Properties predicted by machine learning for real and hypothetical materials.

Sr3In2As4 (space group C2/c), (100) surface, from the bulk band edges
functional: ML-HSE06
valence band maximum below the vacuum level: 3.43 eV

Y3Pt (space group P63/mmc)
functional: ML-r2SCAN
shear modulus G: 20.4 GPa

interface of Hg0.1875Cd0.8125S0.875Te0.125 with GaSb0.1875As0.8125, (110) orientation, at the in-plane lattice constant of GaSb
functional: ML-HSE06 + spin-orbit coupling
remark: this method failed a lab check
conduction band offset of GaAs0.8125Sb0.1875 with respect to Hg0.1875Cd0.8125S0.875Te0.125: -0.10 eV

Au2InSbSe4 (space group P1)
functional: ML-HSEsol
static k value: 14.8

(311)-oriented Ag2Ru2O7 surface (space group C2/c)
functional: ML-r2SCAN
WF: 6.07 eV

HfNbRu2 (space group Fm-3m), (331) surface
functional: ML-r²SCAN+rVV10
WF: 4.10 eV

amorphous tin gallium tungsten oxide (Ga/(Sn+Ga+W) = 0.24, W/(Sn+Ga+W) = 0.16)
functional: ML-r²SCAN+rVV10
remark: a learned potential made the glass
dens.: 6.35 g/cc

BaCd2Sb2 (space group P-3m1), (0001) surface
functional: ML-r²SCAN+rVV10
specific surface energy: 0.51 J/m^2